Compound & Space group & Method & Width of the hyperbolic region [eV] \\
\hline
CePtSb & Pnma, orthorhombic & ML-r2SCAN & 0.00 \\